Rough figures, taken from calculations and perturbed at random

Compound, Space group, System, Functional, Remark, Result
wurtzite GaN, -, "extra, interstitial H atom", approximate HSE06, -, transition level above valence band (+1/-1) 2.61 eV
alpha-quartz SiO2, P3221, Al at a site normally held by Si adjacent to Li at an interstitial site, approximate HSE06, some electrons of Al_Si–Li_i(-2) may be the host's own; the host may rearrange around Li_i(-1), pair binding energy at total charge -2 -0.38 eV
B1 MgO, -, N substituting for O next to N in place of one O atom, approximate HSE06, N_O–N_O(+4) may not be converged, thermodynamic charge transition level (+4/+3) from the valence band 0.5 eV
β-SiC, -, B substituting for C and O substituting for C on neighbouring sites, approximate HSE06, -, binding energy (positive if they attract) (between neutral defects) 2.76 eV